In0.5625Al0.4375P/Al0.4375Ga0.5625As heterojunction, strained to Si (110) / ML-HSE06 with spin–orbit coupling (remark: this method failed a lab check) / electron barrier from the first layer into the second 0.3 eV
gallium arsenide/In0.125Ga0.875As0.4375P0.5625 heterojunction, strained to GaSb (110) / ML-HSE06 with spin–orbit coupling (remark: this method failed a lab check) / electron barrier from the first layer into the second 0.2 eV